A fitted model's guesses for materials that may not exist

formula  symmetry  method  frequency of the highest phonon mode [cm^-1]
SrY2ZrO6  R3  ML-r²SCAN  658
Sr2TmVO6  P-1  ML-r²SCAN  826
Si6Ge3Sb8P4  Pbcn  ML-r²SCAN  467
Cs2NaScI6  Fm-3m  ML-r2SCAN+rVV10  247
Sr4Si4O11  P1  ML-r²SCAN  1116
CePd3S4  Pm-3n  ML-r²SCAN  353
BaCdPF  R3m  ML-r²SCAN  334
C7H2BrCl2N  P2_1/c  ML-r2SCAN+rVV10  3095
Ba6NiW2O12  C2/m  ML-r²SCAN  784
B2OS2  I4_1md  ML-r²SCAN  1255
La2SeSF2  P4mm  ML-r²SCAN  375
Ag2ZrCl6  P-62m  ML-r²SCAN  322
Dy4MnSi3O13  P6_3  ML-r2SCAN+U  1052
Al2SeS2  I4_1md  ML-r²SCAN  527
Ba3Ca2Ce4Mg2N10  Pbca  ML-r²SCAN  616
RaSrMn2O6  P6_3/mmc  ML-r2SCAN+U  755
Ba13AgBi4P5  R-3m  ML-r2SCAN+rVV10  266
Mn2H12PbC10Se4O6  P-1  ML-r2SCAN+rVV10  3296
BaFeSi2O7  Cmcm  ML-r2SCAN+U  1135
Rb2MgMn(CN)6  P2_1/c  ML-r²SCAN  2245
Ag2ZnSiSe4  I-42m  ML-r²SCAN  425
BaCaNF  R3m  ML-r²SCAN  519
SrZnPF  P4/nmm  ML-r²SCAN  388
Ca4SbNF2  Imm2  ML-r²SCAN  507
BaGe4(AsO4)6  F-43m  ML-r²SCAN  992
Mn2CoTe2Se  Amm2  ML-r²SCAN  246
RbFePo2  C2/c  ML-r2SCAN+rVV10  233
WCoB2O5  P2_1/c  ML-r²SCAN  1426
CuMnSc2O5  P-6m2  ML-r²SCAN  730
CuAuF6  P-1  ML-r2SCAN+rVV10  604
TlTbTe2  R-3m  ML-r2SCAN+rVV10  159
Y2ZrO5  Cmcm  ML-r2SCAN+U  758